# Predictions of a model fitted to DFT for real and hypothetical materials (not first-principles results)

Task: estimate the ML-r2SCAN with HSE06's shift result for amorphous 68HfO₂·21MgO·11CaO (remark: a learned potential made the glass; this method failed a lab check).
Answer: refractive index at 633 nm 1.992

Q: What does ML-r2SCAN with HSE06's shift give for amorphous Ta66Zn28Al6 oxide (remark: a learned potential made the glass; this method failed a lab check)?
A: The refractive index at 633 nm is 2.055.

Q: What does ML-r2SCAN with HSE06's shift give for a-Ta₀.₆₆Al₀.₃₄O₁.₆₈N₀.₃₂ (remark: a learned potential made the glass; this method failed a lab check)?
A: The refractive index at 633 nm is 2.106.

Task: estimate the ML-r2SCAN with HSE06's shift result for amorphous 71ZrO₂·24TiO₂·5HfO₂ (remark: a learned potential made the glass; this method failed a lab check).
Answer: refractive index at 633 nm 2.244

Q: What does ML-r2SCAN with HSE06's shift give for amorphous Sn81Si12W7 oxide (remark: a learned potential made the glass; this method failed a lab check)?
A: The refractive index at 633 nm is 1.997.

Task: estimate the ML-r2SCAN with HSE06's shift result for amorphous Ti67Ta19Al14 oxide (remark: a learned potential made the glass; this method failed a lab check).
Answer: refractive index at 633 nm 2.265

Task: estimate the ML-r2SCAN with HSE06's shift result for a-Al₀.₅P₀.₅O₁.₅₃N₀.₃₁₃ (remark: a learned potential made the glass; this method failed a lab check).
Answer: refractive index at 633 nm 1.643

Task: estimate the ML-r2SCAN with HSE06's shift result for amorphous 45.3In₂O₃·25.6Ga₂O₃·29.1SnO₂ (remark: a learned potential made the glass; this method failed a lab check).
Answer: refractive index at 633 nm 2.059

Task: estimate the ML-r2SCAN with HSE06's shift result for amorphous 18.3Ta₂O₅·29.6BaO·26TiO₂·26GeO₂ (remark: a learned potential made the glass; this method failed a lab check).
Answer: refractive index at 633 nm 1.954

Q: What does ML-r2SCAN with HSE06's shift give for amorphous 78Y₂O₃·22Ta₂O₅ (remark: a learned potential made the glass; this method failed a lab check)?
A: The refractive index at 633 nm is 2.027.

Task: estimate the ML-r2SCAN with HSE06's shift result for amorphous 76Ta₂O₅·24La₂O₃ (remark: a learned potential made the glass; this method failed a lab check).
Answer: refractive index at 633 nm 2.079

Task: estimate the ML-r2SCAN with HSE06's shift result for amorphous 38.5BaO·33.3HfO₂·14.1Al₂O₃·14.1Sc₂O₃ (remark: a learned potential made the glass; this method failed a lab check).
Answer: refractive index at 633 nm 1.885